Q: What does ML-r2SCAN meta-GGA give for RuIr4Ga5 in P4/mmm?
A: The average sound velocity is 2.8 km/s.

Q: What does ML-r2SCAN meta-GGA give for Ca9Ga3O2 in C2/m?
A: The average phonon wavenumber is 170 cm-1.